ML estimates for known or invented materials

We ran ML-r2SCAN+rVV10 on amorphous Ga–Si–Y–O (29 at.% Ga, 6.9 at.% Si, 2.7 at.% Y and 61.4 at.% O) (remark: a learned potential made the glass) and found that its tensile modulus is 101 GPa.

We ran ML-r2SCAN+rVV10 on amorphous Hf–Zr–Si–O (28 at.% Hf, 3 at.% Zr, 2.3 at.% Si and 66.7 at.% O) (remark: a learned potential made the glass) and found that its tensile modulus is 145 GPa.